crystal & space group & method & static dielectric constant \\
\hline
monoclinic CaLuScZrS6 & #5 & ML-HSEsol & 16.4 \\
orthorhombic Mg2ZrGe2O8 & #63 & ML-r2SCAN meta-GGA & 11.2 \\
α-BBO (BaB2O4) & - & ML-r2SCAN meta-GGA & 7.1 \\
triclinic LiSnF6 & #2 & ML-r2SCAN and HSE06 & 6.18 \\
orthorhombic Mg2SnZrN4 & #31 & ML-r2SCAN meta-GGA & 10.4 \\
orthorhombic La8Al16Ge3O42 & #36 & ML-r2SCAN meta-GGA & 12.8 \\
monoclinic Cd5S2I6 & #12 & ML-r2SCAN and r2SCAN+rVV10 & 12.6 \\
monoclinic InTeO3 & #12 & ML-r2SCAN meta-GGA & 16.2 \\
triclinic Rb2Zr12O25 & #1 & ML-HSE06 hybrid DFT & 17.3 \\
orthorhombic ScIrSeS2 & #62 & ML-HSE06+D3 & 17.2 \\
orthorhombic BaAg2SnSe2O2 & #47 & ML-r2SCAN and r2SCAN+rVV10 & 14.6 \\
Sr8Bi5Sb2Se2Br3 & P21/c & ML-r2SCAN and r2SCAN+rVV10 & 15.4 \\
Mn15O20Br6 & Fm-3m & ML-r2SCAN, with HSE06's ε∞ & 11.0 \\
monoclinic Na3WF7 & #8 & ML-r2SCAN+U and HSE06 & 5.79 \\
Zn3MnS4 & Pmn21 & ML-r2SCAN and HSE06 & 8.1 \\
monoclinic Ba2NiThO6 & #12 & ML-r2SCANh & 22.0 \\